* KV3O8 in Pnma: ML-HSE estimated VBM–CBM gap 3.49 eV
* tetragonal F6 Pb1 Zn2 in P4_2/mnm: ML-HSE estimated VBM–CBM gap 5.55 eV
* rhombohedral Au2 Y2 Zn15 in R-3m: ML-HSE estimated VBM–CBM gap 0.00 eV
* hexagonal Ba3 O11 Si3 Sr2 in P-6: ML-HSE estimated VBM–CBM gap 5.78 eV